Estimates for ideal, clean interfaces

With estimated r2SCAN+rVV10, we obtain for cubic CsBr(110) covered by orthorhombic Nb2B3(010) (remark: this method failed a lab check: work of separation) a work of separation of 0.54 J/m2. With estimated r2SCAN+rVV10, we obtain for Pm-3m ErMg(100) on Cmc21 Ge2ON2(110) (remark: this method failed a lab check: work of separation) a work of separation of 3.84 J/m2. Calculations on orthorhombic LaScO3(001) covered by body-centered tetragonal In(101) with estimated r2SCAN+rVV10 (remark: this method failed a lab check: work of separation) yield a work of separation of 0.8 J/m2. With estimated r2SCAN+rVV10, we obtain for Fm-3m PbSe(100) on F-43m ScPtSb(110) a work of separation of 1.15 J/m2. Calculations on I4/mmm Pt2Si(101) on Pm-3m TiRu(100) with estimated r2SCAN+rVV10 yield a work of separation of 4.12 J/m2. Calculations on P63/mmc Re(0001) on P4/mbm RbAlF4(001) with estimated r2SCAN+rVV10 (remark: this method failed a lab check: work of separation) yield a work of separation of 0.21 J/m2. Calculations on R-3 CaSnO3(0001) on Pnma SrCaSi(001) with estimated r2SCAN+rVV10 yield a work of separation of 1.09 J/m2. With estimated r2SCAN+rVV10, we obtain for rhombohedral RbDyS2(10-11) covered by bcc Mo(110) (remark: this method failed a lab check: work of separation) a work of separation of 1.39 J/m2. Calculations on I4/mcm Fe2B(101) on Pna21 CdP2(010) with estimated r2SCAN+rVV10 (remark: this method failed a lab check: work of separation) yield a work of separation of 1.65 J/m2. With estimated r2SCAN+rVV10, we obtain for P-3m1 PtTe2(0001) on I4/mcm Mo5Ge3(110) a work of separation of 1.75 J/m2. With estimated r2SCAN+rVV10, we obtain for α-SrTa2O6(100) covered by orthorhombic CaAg(001) (remark: this method failed a lab check: work of separation) a work of separation of 1.47 J/m2. With estimated r2SCAN+rVV10, we obtain for Cmcm TaB(010) on P-3m1 CaI2(0001) (remark: this method failed a lab check: work of separation) a work of separation of 0.34 J/m2. Calculations on Fm-3m YH2(110) on F-43m ZnS(100) with estimated r2SCAN+rVV10 (remark: this method failed a lab check: work of separation) yield a work of separation of 1.85 J/m2. Calculations on ilmenite-type CaSnO3(01-12) covered by monoclinic Al2O3(100) with estimated r2SCAN+rVV10 yield a work of separation of 1.74 J/m2. Calculations on cubic SrF2(110) covered by trigonal Zr5Te6(10-11) with estimated r2SCAN+rVV10 (remark: this method failed a lab check: work of separation) yield a work of separation of 0.55 J/m2. Calculations on half-Heusler VFeSb(110) covered by rhombohedral RbLuO2(0001) with estimated r2SCAN+rVV10 yield a work of separation of 0.53 J/m2. With estimated r2SCAN+rVV10, we obtain for trigonal BaMg2As2(0001) covered by hexagonal BeO(10-10) a work of separation of 0.83 J/m2. With estimated r2SCAN+rVV10, we obtain for the Au(001)/LaGaO3(010) (orthorhombic perovskite type) interface (remark: this method failed a lab check: a work of adhesion's change between two substrates) a work of separation of 1.5 J/m2. With estimated r2SCAN+rVV10, we obtain for cubic PtSn2(110) covered by cubic FeCo(110) a work of separation of 2.89 J/m2. With estimated r2SCAN+rVV10, we obtain for orthorhombic Co2Si(100) covered by tetragonal Ta2Se(001) a work of separation of 1.84 J/m2. With estimated r2SCAN+rVV10, we obtain for rhombohedral MoS2(0001) covered by cubic Co2MnGa(110) (remark: this method failed a lab check: work of separation) a work of separation of 0.96 J/m2. Calculations on hexagonal NbB2(10-11) covered by cubic YIr2(110) with estimated r2SCAN+rVV10 yield a work of separation of 3.82 J/m2. Calculations on cubic AgBr(100) covered by orthorhombic BaTiO3(010) with estimated r2SCAN+rVV10 yield a work of separation of 0.56 J/m2. With estimated r2SCAN+rVV10, we obtain for fcc Co(111) covered by hexagonal TaB2(10-11) a work of separation of 4.39 J/m2.